Learned estimates of DFT results for known or invented materials:

ML-r²SCAN run on TiNbMn₂ in Fm3̄m finished: Young's modulus = 208 GPa
ML-r²SCAN+rVV10 run on LaAsSe in Pnma finished: Young's modulus = 111 GPa
ML-r²SCAN run on Au2ZnAl in P4/nbm finished: Young's modulus = 88 GPa
ML-r²SCAN+U run on Hf2NbO6 in P4/mmm finished: Young's modulus = 251 GPa
ML-r²SCAN+U run on YZn₁₅V₁₆O₄₈ in P1 finished: Young's modulus = 158 GPa
ML-r²SCAN run on Ag₅Al₃ in Fmm2 finished: Young's modulus = 89 GPa
ML-r²SCAN+D4 run on Mg₂Al₃VS₈ in I4₁/a finished: Young's modulus = 87 GPa
ML-r²SCAN run on GaTlSb₂ in Pna2₁ finished: Young's modulus = 57 GPa
ML-r²SCAN run on LaHoSc₂SiO₈ in Pmc2₁ finished: Young's modulus = 190 GPa
ML-r²SCAN+rVV10 run on Cd2BeTe3 in C2 finished: Young's modulus = 52 GPa
ML-r²SCAN run on YNi₂Au₃ in Imm2 finished: Young's modulus = 136 GPa
ML-r²SCAN run on Li₂Ho₂Ag₄Rh₁₀S₂₁ in C2 finished: Young's modulus = 89 GPa
ML-r²SCAN run on HfTi12Mn4Al7Si7 in Pm finished: Young's modulus = 219 GPa
ML-r²SCAN run on LaAg₂ in P6/mmm finished: Young's modulus = 47.4 GPa
ML-r²SCAN run on Fe2AlCd in Pm-3m finished: Young's modulus = 105 GPa
ML-r²SCAN run on LaMg2AuGa in I4mm finished: Young's modulus = 67 GPa